Machine-learning estimates, not calculations

Li₂Se (110)/AgLaOS (102) junction / estimated r2SCAN+rVV10 / work of separation 0.76 J/m²